# Surrogate-model predictions for possibly hypothetical materials (not simulated directly)

formula & space group & theory & result \\
\hline
orthorhombic SrLaON & Pbcm & ML-r²SCAN & cohesive energy 5.49 eV/atom \\
rhombohedral La$_3$Ni$_2$Zn$_7$ & R$\bar{3}$m & ML-r²SCAN & elastic constant (C12) 60 GPa \\
YOF(0001)/RbBr(100) stack, lattice match 2 & - & ML-r2SCAN+rVV10 with HSE06 band edges & conduction offset (film less substrate) 0.76 eV \\
Cu4NiPt3 & Immm & ML-r²SCAN & lowest plasma frequency 4.02 eV \\